# A fitted model's guesses for materials that may not exist (not simulated directly)

ML-DFT (r2SCAN) predicts that Mn2W9As (#123) has a solar absorptance of an opaque sample of 38.0 %.
ML-r2SCAN+U gives Hg2CeSbO6 (C2/m) (at 300 K) a lattice component of thermal conductivity (κ_l) of 3.54 W/(m·K).
ML-DFT (r2SCAN) predicts that Be2WSO6 (P21) has a lattice contribution to the permittivity ε_latt of 3.68.
ML-DFT (r2SCAN) gives CaScB12 (#123) an interband ε_2 at 1.5 eV of 2.64.